| compound | symmetry | theory | mean electron effective mass [electron masses] |
|---|---|---|---|
| Bi3LaO6 | P1 | ML-r²SCAN+rVV10 | 1.0 |
| lanthanum orthoantimonate (LaSbO4) | C2/c | ML-r²SCAN | 0.5 |
| ordered K0.5Rb2Na0.5AlAs2 | P4/nmm | ML-r²SCAN+rVV10 | 0.21 |
| MnRuF6 | R-3 | ML-r²SCAN+U | 17 |
| O5Sn3 | Pbca | ML-r²SCAN | 0.5 |
| CrH6O2Se4 | P2_1 | ML-r²SCAN+rVV10 | 2.1 |
| C10H8Cl2HgGe2Se2 | C2/c | ML-r²SCAN+rVV10 | 1.4 |
| CdCl4Li2 | Fd-3m | ML-r²SCAN+rVV10 | 0.5 |
| MnPRbS7Sb | C2 | ML-r²SCAN | 2.3 |
| As2PRbZn4 | P4/mmm | ML-r²SCAN | 0.23 |
| BiCa23O32RbZr3 | Amm2 | ML-r²SCAN | 0.8 |
| C9H20Br4IN | I-4 | ML-r²SCAN+rVV10 | 1.6 |
| AlBiMg2O6 | R3 | ML-r²SCAN | 0.5 |
| MgAl2Si34C36 | Cm | ML-r²SCAN | 0.4 |
| HfK2La2Pt2S10 | C2/m | ML-r²SCAN | 1.0 |
| BaCl4Pb | P4/mmm | ML-r²SCAN+rVV10 | 0.5 |